Approximate values from a learned model for possibly hypothetical materials (not calculations)

With ML-r²SCAN+rVV10, we obtain for In–Sn–Ge–O glass (21 at.% In, 13.3 at.% Sn, 2.6 at.% Ge and 63.2 at.% O) (remark: a learned potential made the glass) a density of 6.63 g/cm³.
With ML-DFT (r2SCAN), we obtain for non-crystalline FeBP (atomic ratio Fe:B:P = 69:14:17) (remark: a learned potential made the glass) a density of 6.93 g/cm³.